At the ML-HSE06 level, Rb2CeSe3 in C2/m, monoclinic shows a predicted bandgap of 1.94 eV.
At the ML-r2SCAN level, the (11-20) facet of Cu3HfS3Cl in R3m, rhombohedral (from the bulk band edges) shows an ionization energy of 5.17 eV.
At the ML-r2SCAN+rVV10 level, amorphous 69.9Lu2O3-23HfO2-7.1B2O3 (mol%) (remark: a learned potential made the glass) shows a formation energy per atom (E_form) of -3.65 eV/atom.
According to ML-r2SCAN, AlN(10-10) with a Sc2Pt overlayer has an interface energy per unit area of 1.04 J/m2.
At the ML-HSE06 level, the (11-1) facet of Na3GaS3 in C2/c, monoclinic (from the bulk band edges) shows an ionization energy of 5.30 eV.
According to ML-r2SCAN, Sc5NiPd4 in P4/mmm has an E_f of -0.82 eV/atom.
At the ML-r2SCAN+D3 level, a-Sn13S87 (at.%) (remark: a learned potential made the glass) shows a predicted Eg excluding tail states of 1.79 eV.
At the ML-r2SCAN level, BaSr3Mg2 in P4mm, tetragonal shows an unscreened plasma frequency of 2.89 eV.
At the ML-r2SCAN level, the (01-15) surface of EuZr3C2In2 in R-3m shows an electron work function of 3.37 eV.
According to ML-r2SCAN+rVV10, the ZrTe3(001) (P21/m)/Sc2S3(001) (Fddd) interface (remark: this method failed a lab check) has a separation work of 0.37 J/m2.
According to ML-r2SCAN, the (231) facet of KNa3Li12Si4O16 in I4/m, tetragonal has an ionization energy of 4.47 eV.
According to ML-r2SCAN, CaSc5S6 in C2/m, monoclinic has a predicted bandgap of 0.00 eV.
At the ML-r2SCAN+U level, Ag2NiTiO4 in P2/m, monoclinic (remark: without LO-TO splitting) shows a highest-frequency Γ mode without LO–TO splitting of 678 cm^-1.
According to ML-r2SCAN, hydrogen in silver at 600 K has a Gibbs energy of GB segregation of 0.00 eV.
According to ML-r2SCAN+rVV10 with HSE06 band edges, Al(111) (Fm-3m) on an Y3Al5O12(100) (Ia-3d) substrate (remark: this method failed a lab check) has an n-SBH of 1.60 eV.
At the ML-r2SCAN+rVV10 level, a-(HfO2)0.611(Y2O3)0.264(Al2O3)0.125 (remark: a learned potential made the glass) shows a Young's modulus E of 134 GPa.
According to ML-r2SCAN+rVV10, P21/c TaON(111) on P63/mmc Zr(10-10) (remark: this method failed a lab check) has a separation work of 3.47 J/m2.
At the ML-r2SCAN+rVV10 level, CrSe(P2Se7) in Pnma, orthorhombic shows a conduction-band effective mass of 1.88 m_0.
At the ML-r2SCAN with HSE06 band edges level, interstitial Li in ScF3 in P63/m (in the growth that favours it most) (remark: further charges may be stable) shows a formation energy with the Fermi level at midgap of -2.36 eV.
According to ML-r2SCAN+rVV10, KHgBr3 in Pna21, orthorhombic (remark: without LO-TO splitting) has a highest-frequency Γ mode without LO–TO splitting of 203 cm^-1.
At the ML-r2SCAN level, Li5Au15S3 in P-3, trigonal shows an E_f of -0.37 eV/atom.
At the ML-r2SCAN+rVV10 level, the HfO2(001) (P42/nmc)/YCuS2(100) (Pnma) interface (remark: this method failed a lab check) shows a separation work of 0.96 J/m2.
At the ML-HSE06 with spin–orbit coupling level, a Ga0.25Al0.75As/In0.0625Al0.5Ga0.4375As heterostructure on GaAs0.75P0.25(110) (remark: this method failed a lab check) shows a conduction band lineup (In0.0625Al0.5Ga0.4375As measured from Al0.75Ga0.25As) of 0.10 eV.
According to ML-r2SCAN, the (10-17) facet of AgPd2Rh3Se8 in R3m, rhombohedral has a surface energy γ of 0.65 J/m2.